Machine-learning estimates for materials that may not exist:

We ran ML-DFT-r2SCAN on RhV2Fe2 [P21/m, monoclinic] and found that its plasma frequency is 3.06 eV. When the point defect F_S in MgS2 [Pa-3, cubic] is calculated with ML-DFT-HSE06 (remark: further charges may be stable), the transition level above valence band (0/-1) is 1.18 eV. We ran an ML model of the study of adsorption in HSE06 (starting from r2SCAN's structures) on the (100) surface plane of FrZn2HP2O8 [P-43m, cubic] and found that its adsorption energy of F by HSE06 is 1.73 eV. We ran ML-DFT-r2SCAN on TaGeBi [P4/nmm] and found that its formation energy is -0.01 eV/atom.